Within ML-DFT-r2SCAN, the interface between Al3Y and a-HfO2 (remark: a learned potential made the glass) is found to have an unrelaxed work of separation of 2.20 J/m².
Sr8CuMn7O24 (#221) was studied in ML-r2SCAN+U, where its G-modulus equals 110 GPa.
S7H3OClF2 (P-1) was studied in ML-r2SCAN+rVV10, where its electron effective mass equals 3.0 m_e.
Within ML-DFT-r2SCAN, Gd2Lu15Sc15O48 (#5) is found to have a clamped-ion permittivity ε_∞ computed with the r2SCAN functional of 4.06.
barium stannate (100) grown on indium phosphide (110) was studied in ML-r2SCAN+rVV10 with HSE06 band edges, where its valence band lineup (film measured from the substrate) equals -1.91 eV.
Within ML-r2SCAN+rVV10, Ag and Sn on each other's sites in Ag7SnTe8 (#225) (charge: 0) is found to have a swap energy ΔE_swap for two nearby atoms of 0.30 eV.
Sr2CaCoFe2F14 (#15) was studied in ML-r2SCAN+U, where its estimated E_g equals 2.45 eV.
La5Ta2O12 (#12) was studied in ML-DFT-r2SCAN, where its G-modulus equals 58 GPa.